Estimates, from a fitted model

# ML-estimated thermionic work function [eV]
O5Fe0.75S2.25 = 4.94
Zr$_{0.9}$Hf$_{0.1}$C$_{0.82}$ = 3.44
Cs$_{6}$MnO$_{4}$ = 2.21
Mo3C2 = 4.27
B$_{7}$Mn$_{2}$ = 5.10
K$_{3}$VTe$_{4}$ = 4.15
Mg$_{0.3}$Cd$_{0.7}$ = 3.93
Mn3Si4 = 4.54
Y$_{2}$N = 2.83
TaSeBr$_{3}$ = 5.13
Zn$_{4}$CdSeS$_{4}$ = 5.14
Rb3TbCl6 = 3.82
CsIn$_{6}$Co$_{2}$ = 2.64
SbI3F8 (P-1) = 6.11
PrGa3 = 3.84
CrAg$_{2}$Te$_{3}$ = 4.80